Q: What does ML-r2SCAN give for aluminum dissolved at low concentration in zirconium (P6/mmm)?
A: The enthalpy of solution from the pure element is -0.75 eV.

Task: estimate the ML-r2SCAN result for a dilute Si solute in Fe (Fm-3m).
Answer: enthalpy of solution from the pure element -1.00 eV

Q: What does ML-r2SCAN give for silver dissolved at low concentration in fcc copper?
A: The enthalpy of solution from the pure element is 0.61 eV.

Q: What does ML-r2SCAN give for silver dissolved at low concentration in wolfram (Im-3m)?
A: The enthalpy of solution from the pure element is 2.68 eV.

Task: estimate the ML-r2SCAN result for hafnium dissolved at low concentration in titanium (I-43m).
Answer: enthalpy of solution from the pure element 0.19 eV

Task: estimate the ML-r2SCAN result for a dilute Sc solute in Ag (Fm-3m).
Answer: enthalpy of solution from the pure element -0.50 eV

Task: estimate the ML-r2SCAN result for a dilute Ga solute in Mo (Im-3m).
Answer: enthalpy of solution from the pure element -0.22 eV

Q: What does ML-r2SCAN+rVV10 give for copper dissolved at low concentration in arsenic (R-3m)?
A: The enthalpy of solution from the pure element is 0.91 eV.

Task: estimate the ML-r2SCAN+rVV10 result for silver dissolved at low concentration in elemental antimony (R-3m).
Answer: enthalpy of solution from the pure element 0.87 eV

Task: estimate the ML-r2SCAN result for a dilute Pd solute in Ta (Im-3m).
Answer: enthalpy of solution from the pure element -0.74 eV

Task: estimate the ML-r2SCAN+rVV10 result for sulfur dissolved at low concentration in carbon (P63/mmc).
Answer: enthalpy of solution from the pure element 4.54 eV

Q: What does ML-r2SCAN give for magnesium dissolved at low concentration in palladium (Fm-3m)?
A: The enthalpy of solution from the pure element is -2.21 eV.

Task: estimate the ML-r2SCAN result for ruthenium dissolved at low concentration in aluminium (Fm-3m).
Answer: enthalpy of solution from the pure element -1.84 eV

Q: What does ML-r2SCAN+rVV10 give for aluminum dissolved at low concentration in elemental bismuth-II?
A: The enthalpy of solution from the pure element is 0.59 eV.

Task: estimate the ML-r2SCAN result for tantalum dissolved at low concentration in fcc elemental magnesium.
Answer: enthalpy of solution from the pure element 1.51 eV

Task: estimate the ML-r2SCAN result for tungsten dissolved at low concentration in bcc elemental chromium.
Answer: enthalpy of solution from the pure element 0.78 eV

Q: What does ML-r2SCAN give for tin dissolved at low concentration in nickel (Fm-3m)?
A: The enthalpy of solution from the pure element is 0.05 eV.

Q: What does ML-r2SCAN give for gallium dissolved at low concentration in elemental ruthenium (P63/mmc)?
A: The enthalpy of solution from the pure element is -0.06 eV.

Task: estimate the ML-r2SCAN result for a dilute Fe solute in Pt (Fm-3m).
Answer: enthalpy of solution from the pure element -1.36 eV